Learned estimates of DFT results:

Within ML-r²SCAN and r²SCAN+rVV10, Fr3BiO4 in P-1 is found to have a static dielectric constant ε0 of 10.2.